Machine-learning estimates for materials that may not exist (not calculations)

ML-r²SCAN run on CaRhAgH6 (F-43m, no. 216) finished: effective mass (holes) = 1.28 m0
ML-r2SCAN+U run on GaFe5(PO4)6 (R3, no. 146) finished: effective mass (holes) = 4.8 m0
ML-r2SCAN+rVV10 run on Cs2TlIBr2 (I4/mmm, no. 139) finished: effective mass (holes) = 0.62 m0
ML-r²SCAN run on Y2C2O7 (P-1, no. 2) finished: effective mass (holes) = 6.5 m0
ML-r²SCAN run on Ba(BF4)F (Amm2) finished: effective mass (holes) = 8.5 m0
ML-r²SCAN run on ZrV2O7 (C2/c) finished: effective mass (holes) = 5.5 m0
ML-r²SCAN run on MgZrPd2Bi2 (I-42d, no. 122) finished: effective mass (holes) = 0.33 m0
ML-r2SCAN+U run on Li2CrH2F8 (C2/m) finished: effective mass (holes) = 12.0 m0
ML-r2SCAN+rVV10 run on C6H12O2 (P-1, no. 2) finished: effective mass (holes) = 7.0 m0
ML-r2SCAN+rVV10 run on Cs2PuBr4F2 (P1, no. 1) finished: effective mass (holes) = 4.7 m0
ML-r2SCAN+rVV10 run on Ba3NaAcPo3Te2 (R-3m, no. 166) finished: effective mass (holes) = 0.92 m0
ML-r²SCAN run on RbMgBe3F9 (P-6c2) finished: effective mass (holes) = 15.9 m0
ML-r2SCAN+rVV10 run on K2Rb3Mg4BrCl12 (P-1, no. 2) finished: effective mass (holes) = 6.8 m0
ML-r²SCAN run on Co3InSiS2 (R-3m) finished: effective mass (holes) = 0.64 m0
ML-r2SCAN+rVV10 run on Al4MgS7 (Cm, no. 8) finished: effective mass (holes) = 2.22 m0
ML-r²SCAN run on Na3Ca2P5S16 (P2/c) finished: effective mass (holes) = 3.4 m0
ML-r²SCAN run on Rb2PrFeNiH9 (P-1, no. 2) finished: effective mass (holes) = 23.1 m0
ML-r2SCAN+rVV10 run on ScV3O6(BiO3)2 (P-1) finished: effective mass (holes) = 2.76 m0
ML-r2SCAN+rVV10 run on C2H8BrCu (C2/c, no. 15) finished: effective mass (holes) = 5.9 m0
ML-r²SCAN run on Li5GaSe4 (P2_1/m, no. 11) finished: effective mass (holes) = 0.86 m0
ML-r2SCAN, averaged at 300 K, over all directions run on Be19SiS19 (P3, no. 143) finished: direction-averaged hole mass = 1.40 m0
ML-r²SCAN run on K2Zn3H8 (P2_1/c, no. 14) finished: effective mass (holes) = 1.69 m0
ML-r2SCAN+rVV10 run on Te23H27N3O3S (P1) finished: effective mass (holes) = 1.45 m0
ML-r2SCAN+rVV10 run on C4H6Cl6Se5 (P2_1, no. 4) finished: effective mass (holes) = 4.6 m0
ML-r2SCAN+rVV10 run on Rb2GeCl4 (P21212) finished: effective mass (holes) = 2.72 m0
ML-r2SCAN+rVV10, without spin-orbit coupling, averaged at 300 K, over all directions run on Cd5Te4S (P3121) finished: direction-averaged hole mass = 0.68 m0
ML-r2SCAN+rVV10 run on CaF2·6H2O (P321, no. 150) finished: effective mass (holes) = 6.6 m0
ML-r2SCAN+U+rVV10 run on Fe5H6MnN2O6 (P21/c) finished: effective mass (holes) = 11.2 m0
ML-r2SCAN+rVV10 run on Cs2CuIBr7 (P2_12_12_1, no. 19) finished: effective mass (holes) = 5.5 m0
ML-r2SCAN+rVV10 run on ordered RbCl0.75Br0.25 (I-42m, no. 121) finished: effective mass (holes) = 4.1 m0
ML-r²SCAN run on CsRb2Mg3Rh3F18 (P2_1/c, no. 14) finished: effective mass (holes) = 25.8 m0
ML-r2SCAN+U+rVV10 run on Ge2H9P2NNiO4 (P21) finished: effective mass (holes) = 3.5 m0